# ML estimates for possibly hypothetical materials (not calculations)

At the ML-r2SCAN level, Na3PaSn2S6 [C2/m] (remark: without LO-TO splitting) shows a highest-frequency Γ mode without LO–TO splitting of 297 1/cm. According to ML-r2SCAN, O-terminated diamond (111) with a tantalum diboride overlayer has an energy per unit interface area of -5.10 J/m2.